compound, space group, method, F_vib(298 K) [meV per atom]
SrO2, Pnma, ML-r²SCAN, 17